In cubic BeGeP2 (F-43m) the ML-estimated fusion temperature is 1700 K at room temperature.
In Al0.73Ga0.27N the ML-estimated fusion temperature is 2400 K at room temperature.